Surrogate-model predictions

surrogate r2SCAN+rVV10 gives Im-3m Fe(110) on Fm-3m Pt(100) an ideal work of separation (W_sep) of 5.28 J m-2.

surrogate r2SCAN+rVV10 predicts that the Pb(111)/Al2O3(0001) (corundum type) interface (remark: this method failed a lab check: a work of adhesion's change between two substrates) has a separation work of 0.57 J m-2.

surrogate r2SCAN+rVV10 gives tetragonal Pd4Se(001) on a cubic YN(100) substrate (remark: this method failed a lab check: work of separation) an ideal work of separation (W_sep) of 2.3 J m-2.

surrogate r2SCAN+rVV10 predicts that orthorhombic YCuS2(100) on a trigonal AgScSe2(10-10) substrate has an ideal work of separation (W_sep) of 0.53 J m-2.

surrogate r2SCAN+rVV10 predicts that the Cu(001)/Ru-terminated caesium chloride-structured RuSi(111) interface (remark: this method has passed no lab check, and failed one on pairs that react) has a separation work of 3.19 J m-2.

surrogate r2SCAN+rVV10 predicts that face-centered cubic Ag(100) on a cubic HfW2(111) substrate has an ideal work of separation (W_sep) of 3.17 J m-2.

surrogate r2SCAN+rVV10 predicts that P63/mmc Be(0001) on C2/m Ni3Sn4(100) has an ideal work of separation (W_sep) of 2.77 J m-2.

surrogate r2SCAN+rVV10 predicts that cubic ScPd3(111) on a hexagonal LaZn5(0001) substrate has an ideal work of separation (W_sep) of 3.4 J m-2.